Approximate values from a learned model for materials that may not exist (not simulated directly):

When HfTi17B7N9 (C2221) is calculated with ML-PBEsol, the bulk elastic modulus is 239 GPa.